A fitted model's guesses for materials that may not exist.

ML-r²SCAN gives TiTaSn4 (I4/mcm) a Debye temperature of 265 K.
ML-r²SCAN gives YNi2Si2 (P4/nmm) a Debye temperature of 482 K.